Compound & Space group & System & Theory & Remark & Result \\
\hline
melt-quenched amorphous strontium silicon tantalum oxynitride (Sr$_{0.51}$Si$_{0.27}$Ta$_{0.22}$O$_{0.851}$N$_{0.5}$) & - & - & ML-r2SCAN meta-GGA & a learned potential made the glass & formation energy -2.4 eV/atom \\
MgGaFe19PtRh14 & P-3m1 & - & ML-DFT (PBEsol) & - & shear modulus 83 GPa \\
cubic Sc$_{2}$O$_{3}$(100) grown on cubic Si(100), coincidence cell 3 & - & - & ML-r2SCAN+rVV10 with HSE06 band edges & - & valence offset (film less substrate) -3.6 eV \\
amorphous As32Sb20S48 & - & - & an ML model of a learned potential & - & density 3.8 g/cm³ \\
MnV$_{4}$O$_{12}$ & P1, No. 1 & - & ML-r2SCAN+U, with HSE06's ε∞ & - & static dielectric constant 18 \\
CrRu$_{3}$ & P$\bar{3}$m1, No. 164 & - & ML-r2SCAN meta-GGA & - & bulk modulus 260 GPa \\
Cu$_{2}$MgSiSe$_{2}$S$_{2}$ & C2, No. 5 & - & ML-HSE06 hybrid DFT & - & predicted band gap 2.5 eV \\
orthorhombic PbCl$_{2}$(001) grown on cubic Rb$_{2}$Se(111) & - & - & ML-r2SCAN+rVV10 with HSE06 band edges & - & valence offset (film less substrate) -2.2 eV \\
melt-quenched amorphous tellurium hafnium oxide (Hf/(Te+Hf) = 0.14) & - & - & ML-r2SCAN+rVV10 & a learned potential made the glass & Young's modulus 51 GPa \\
SnICl & P-1 & (100) surface & ML-r2SCAN+rVV10 & - & ionization potential 6.3 eV \\
P63mc Al4SiC4(10-10) on Pbam Pb3O4(100) & - & - & ML-r2SCAN+rVV10 & this method failed a lab check & work of separation 2.4 J/m² \\
Mg$_{2}$In$_{2}$Se$_{4}$S & P$\bar{3}$m1, No. 164 & T = 300 K & ML-r2SCAN meta-GGA & - & isotopically pure lattice thermal conductivity 3.0 W/(m K) \\